Rough figures, taken from calculations and perturbed at random.

Estimated E_bind (neutral defects, positive = bound) for the Zr–Si complex (Zr_Y–Si_Y) in C-type Y2O3 (approximate DFT-HSE06): 0.96 eV.
Property: E_bind (neutral defects, positive = bound); system: the Si–F complex (Si_Hf–F_O) in HfZrO4 (#7, atomically ordered alloy); approximate DFT-HSE06 value: about 0.8 eV.
Q: What is the approximate DFT-HSE06 E_bind (neutral defects, positive = bound) for the Si–S complex (Si_C–S_C) in 4H-SiC? A: 0.35 eV.
Based on approximate DFT-HSE06, the E_bind (neutral defects, positive = bound) for the N–As complex (N_As–As_Ga) in GaAs is estimated at 1.13 eV.
The short answer is that the approximate DFT-HSE06 E_bind (neutral defects, positive = bound) for Al on Hf's site next to Si on Hf's site in HfZrO4 (Pc, an ordered alloy) is 0.75 eV.
If you need the E_bind (neutral defects, positive = bound) for the vacancy–Na complex (v_Te–Na_Cd) in CdTe, approximate DFT-HSE06 gives about 1.81 eV.
Within the approximate DFT-HSE06 approximation, the E_bind (neutral defects, positive = bound) for the O–O complex (O_N–O_N) in cubic BN takes the value 2.12 eV.
Approximate DFT-HSE06 | N on O's site next to a vacancy of O in Si2N2O (Cmc21) | E_bind (neutral defects, positive = bound) | -0.08 eV
With exchange and correlation described by approximate DFT-HSE06, the E_bind (neutral defects, positive = bound) for the H–C complex (H_i–C_Si) in 4H-SiC (#186) is 2.14 eV.
For Y on Hf's site next to interstitial H in monoclinic HfO2 (P21/c), the approximate DFT-HSE06 E_bind (neutral defects, positive = bound) is 4.94 eV.
The approximate DFT-HSE06 data give the E_bind (neutral defects, positive = bound) for B on Ge's site next to Sb on Ge's site in diamond-cubic Ge (Fd-3m) as 0.9 eV.
